# Values estimated by a neural network for possibly hypothetical materials (not simulated directly)

With ML-DFT (r2SCAN), we obtain for monoclinic Nb₄V₂Ge₃Rh₃ (space group C2/c, no. 15) a plasma energy of 2.3 eV.

Calculations on Nb6Si20B6Mo9P4 (space group P4mm) with ML-DFT (r2SCAN) yield a plasma energy of 2.4 eV.